A fitted model's guesses for real and hypothetical materials (not simulated directly)

Task: estimate the ML-r²SCAN+rVV10 result for Al1 Cu1 P2 Sm2 Te9 (P-1).
Answer: K0 25.8 GPa

Task: estimate the ML-r²SCAN+U result for F2 O7 Ta2 (P-1).
Answer: K0 51.1 GPa

Q: What does ML-r²SCAN give for Sc16ReTc3AgPd3 (P4/mmm)?
A: The K0 is 88 GPa.

Q: What does ML-r²SCAN give for Ag1 Ba3 Mg1 (P2₁/m)?
A: The K0 is 13.7 GPa.

Q: What does ML-r²SCAN give for Sr2Rh3Sn5 (Pnma)?
A: The K0 is 86 GPa.

Task: estimate the ML-r²SCAN result for Al9 Au4 Dy9 Li2 (P-62m).
Answer: K0 77 GPa

Q: What does ML-r²SCAN give for Ag1 Al2 Ni1 Rh4 (P4/mmm)?
A: The K0 is 204 GPa.

Q: What does ML-r²SCAN give for SrY2Ni6 (P6/mmm)?
A: The K0 is 96 GPa.

Task: estimate the ML-r²SCAN result for Ca12 Mg3 O16 Zn1 (P3c1).
Answer: K0 123 GPa

Q: What does ML-r²SCAN+U give for ZnMn3Sb2O9 (P3c1)?
A: The K0 is 153 GPa.

Task: estimate the ML-r²SCAN result for In1 O4 Si1 Ti1 (R3c).
Answer: K0 49.7 GPa

Task: estimate the ML-r²SCAN result for Au2 Cd3 (Cmcm).
Answer: K0 92 GPa

Q: What does ML-r²SCAN give for Cu1 Fr1 Nd2 Se4 (Cmcm)?
A: The K0 is 45.5 GPa.

Q: What does ML-r²SCAN give for Al1 Ir5 Li3 Rh1 (P1)?
A: The K0 is 207 GPa.

Task: estimate the ML-r²SCAN result for Th3Ni5S4 (C2/m).
Answer: K0 127 GPa

Task: estimate the ML-r²SCAN+rVV10 result for Rb2 Se2 Te1 (Immm).
Answer: K0 21.2 GPa

Task: estimate the ML-r²SCAN+U result for Cu4 O8 Pt3 Zn1 (C2/m).
Answer: K0 170 GPa

Task: estimate the ML-r²SCAN result for Co4 Cu3 Ni18 Zn8 (P-62m).
Answer: K0 182 GPa

Task: estimate the ML-r²SCAN result for C9 Nb5 (Cm).
Answer: K0 281 GPa

Task: estimate the ML-r²SCAN result for Sr8MgPt2 (C2/m).
Answer: K0 19.6 GPa

Q: What does ML-r²SCAN give for In2 Pd3 Zn1 (P4/mmm)?
A: The K0 is 142 GPa.

Q: What does ML-r²SCAN give for Ge3 O36 Rh8 Sr12 Ta1 (P-3m1)?
A: The K0 is 166 GPa.

Task: estimate the ML-r²SCAN result for Al7 Au4 Fe11 Zn1 (R3m).
Answer: K0 141 GPa

Task: estimate the ML-r²SCAN+rVV10 result for CrTiV3Te8 (R3m).
Answer: K0 46.4 GPa

Q: What does ML-r²SCAN give for Br1 Cs1 F3 Na1 Sr1 (Cmc2₁)?
A: The K0 is 28.4 GPa.

Task: estimate the ML-r²SCAN+rVV10 result for Ag3 C1 Hf3 Se3 Si4 (I-42m).
Answer: K0 103 GPa

Task: estimate the ML-r²SCAN+rVV10 result for Ca1 Cl6 Mg1 Pb1 (P-31c).
Answer: K0 34.9 GPa

Q: What does ML-r²SCAN give for Re1 Ru1 V2 (Fm-3m)?
A: The K0 is 289 GPa.

Task: estimate the ML-r²SCAN result for Ca1 Cu11 Ni2 Pd1 Si2 Y1 (I-4m2).
Answer: K0 139 GPa

Q: What does ML-r²SCAN give for P1 Tc1 (P4/mbm)?
A: The K0 is 242 GPa.

Q: What does ML-GGA-PBEsol give for Sn1 V7 (I4/mmm)?
A: The K0 is 186 GPa.

Q: What does ML-r²SCAN give for Al2 As6 Nb3 (R32)?
A: The K0 is 118 GPa.